Machine-learning estimates (not calculations):

ML-r2SCAN+rVV10 run on CsMg4As2P (No. 123) finished: hole mass = 1.04 m_e
ML-r2SCAN+rVV10 run on K2TcI3Br3 (No. 1) finished: hole mass = 1.80 m_e
ML-r2SCAN meta-GGA run on C3H6N8 (No. 2) finished: hole mass = 9.6 m_e
ML-r2SCAN+U run on Ni2FeF6 (No. 136) finished: hole mass = 27.9 m_e
ML-r2SCAN+U run on Fe10OCl19 (No. 38) finished: hole mass = 22.1 m_e
ML-HSE06 with spin-orbit coupling where it matters, averaged at 300 K, over all directions run on ZnInGaSeS3 (No. 5) finished: mean hole mass in HSE06 = 0.79 mₑ
ML-r2SCAN+U run on Cs3UF8 (No. 186) finished: hole mass = 47 m_e
ML-r2SCAN+rVV10 run on H8C9Se3 (P42/mnm) finished: hole mass = 2.67 m_e
ML-r2SCAN+U run on RaNdFe2O5 (No. 123) finished: hole mass = 2.13 m_e
ML-r2SCAN+rVV10 run on Rb3PuNpSbS6 (P21) finished: hole mass = 6.3 m_e
ML-r2SCAN meta-GGA run on Cs3AsO3F2 (Fmm2) finished: hole mass = 10.0 m_e
ML-r2SCAN+rVV10 run on CsZnAs (P63/mmc) finished: hole mass = 0.39 m_e
ML-r2SCAN meta-GGA run on GaAsS4 (No. 4) finished: hole mass = 1.68 m_e
ML-r2SCAN+rVV10 run on Cs3Mg2CaCl9 (No. 164) finished: hole mass = 2.43 m_e
ML-r2SCAN meta-GGA run on Li3La3W2O12 (No. 230) finished: hole mass = 5.5 m_e
ML-r2SCAN meta-GGA run on LiMgGaF6 (No. 74) finished: hole mass = 7.8 m_e
ML-r2SCAN meta-GGA run on YZn2SbO6 (R3) finished: hole mass = 4.3 m_e
ML-r2SCAN+rVV10 run on Tl13H14O5 (No. 4) finished: hole mass = 1.54 m_e
ML-r2SCAN+rVV10 run on Cs3CaGe2Br9 (No. 164) finished: hole mass = 0.59 m_e
ML-r2SCAN meta-GGA run on Zn7Br2Cl12 (No. 174) finished: hole mass = 4.7 m_e
ML-r2SCAN+rVV10 run on CdZn2I5 (No. 12) finished: hole mass = 1.30 m_e
ML-r2SCAN+rVV10 run on Ba3ThS7 (No. 44) finished: hole mass = 1.89 m_e
ML-r2SCAN+rVV10 run on C8H8Cl2NiN4O8 (C2/c) finished: hole mass = 9.2 m_e
ML-r2SCAN+U run on Bi2MgCrO6 (No. 2) finished: hole mass = 2.74 m_e